Estimated by a model fitted to DFT

When the Al(111)/Ni$_{2}$Si(100) (Co2Si structure) interface is calculated with ML-predicted r²SCAN+rVV10 (remark: this method has passed no lab check, and failed one on pairs that react), the W$_{sep}$ is 3.12 J/m2.
We ran ML-predicted r²SCAN+rVV10 on fcc Al(100) covered by trigonal Sb$_{2}$Te(0001) and found that its W$_{sep}$ is 0.7 J/m2.
We ran ML-predicted r²SCAN+rVV10 on rhombohedral CdCN$_{2}$(01-12) covered by orthorhombic Pd$_{2}$B(101) (remark: this method failed a lab check: work of separation) and found that its W$_{sep}$ is 0.83 J/m2.
When Tl(0001) on O-ended PtCoO2(01−11) (delafossite structure) is calculated with ML-predicted r²SCAN+rVV10 (remark: this method has passed no lab check, and failed one on pairs that react), the W$_{sep}$ is 1.64 J/m2.
We ran ML-predicted r²SCAN+rVV10 on Im-3m Na(100) on Pm-3m TiRu(100) and found that its W$_{sep}$ is 1.57 J/m2.
We ran ML-predicted r²SCAN+rVV10 on hexagonal ZnO(0001)B covered by rutile IrO$_{2}$(100) (remark: this method failed a lab check: work of separation) and found that its W$_{sep}$ is 2.43 J/m2.
We ran ML-predicted r²SCAN+rVV10 on rock-salt TbTe(100) covered by fcc Rh(111) and found that its W$_{sep}$ is 2.75 J/m2.
When perovskite LaLuO$_{3}$(001) covered by Cu3Au-type PaIr$_{3}$(100) is calculated with ML-predicted r²SCAN+rVV10 (remark: this method failed a lab check: work of separation), the W$_{sep}$ is 1.89 J/m2.